Machine-learning estimates for known or invented materials:

## La3MgCo (C2/m, monoclinic)
ML-r²SCAN results
light transmittance τ_v of a 10 nm layer: 24.8 %